{"compound": "Ge48Se29As23 glass", "method": "ML-r²SCAN", "remark": "a learned potential made the glass", "static dielectric constant": 20.2}
{"compound": "TlHClBr", "space_group": "#6", "method": "ML-r²SCAN+rVV10", "hole mass [m_e]": 0.77}
{"compound": "BaCa2Te3", "space_group": "#164", "system": "(10-10) facet", "method": "ML-r²SCAN+rVV10", "ionization energy [eV]": 4.02}
{"compound": "SnB2S4", "space_group": "#66", "method": "ML-r²SCAN+rVV10", "mean lattice thermal conductivity with one isotope of each element at 300 K by the Boltzmann equation in r2SCAN [W/(m K)]": 3.12}
{"compound": "amorphous SiO2/HfO2 with an oxide layer of 50% Mo and 50% Pm", "method": "ML-r²SCAN", "remark": "a learned potential made the glass; this method failed a lab check; the HfO2 is largely crystalline", "threshold shift [V]": -0.354}
{"compound": "crystalline La on amorphous ZrO2 with 4.5 O/nm² between them", "method": "ML-r²SCAN", "remark": "a learned potential made the glass; this method failed a lab check", "effective work function [eV]": 3.48}
{"compound": "crystalline RuW on an a-ZrO2 substrate", "method": "ML-r²SCAN", "remark": "a learned potential made the glass; this method failed a lab check", "effective work function [eV]": 4.14}
{"compound": "ScPtAl", "space_group": "Cmcm", "method": "ML-r²SCAN", "phonon-limited resistivity at 300 K [μΩ cm]": 26.6}
{"compound": "MgNi6As4", "space_group": "#187", "system": "(11-21) facet", "method": "ML-r²SCAN", "surface energy [J/m2]": 0.90}
{"compound": "Sr3Sn2As4", "space_group": "#2", "method": "ML-r²SCAN+rVV10", "mean electron effective mass [m_e]": 0.44}
{"compound": "Ba3Ti3O8", "space_group": "#65", "system": "(101) facet", "method": "ML-r²SCAN", "work function [eV]": 2.15}
{"compound": "Zr3RuSi3", "space_group": "#62", "system": "zirconium–ruthenium anti-site defect pair, charge: 0", "method": "ML-r²SCAN", "energy to exchange two nearby atoms [eV]": 2.32}
{"compound": "molybdenum disulfide (0001) (P63/mmc) on a calcium metaantimonate (10-12) (P-31m) substrate", "method": "ML-r²SCAN+rVV10", "remark": "this method failed a lab check", "work of separation [J/m²]": 0.34}
{"compound": "Ba7Ca2InAs7", "space_group": "#58", "system": "barium–indium anti-site defect pair, charge: 0", "method": "ML-r²SCAN", "energy to exchange two nearby atoms [eV]": 2.14}
{"compound": "K5YZr3Se8", "space_group": "#156", "method": "ML-HSE06", "estimated band gap [eV]": 0.07}
{"compound": "Ca13Si2I24", "space_group": "#147", "method": "ML-r²SCAN+U+rVV10", "shear modulus [GPa]": 9.3}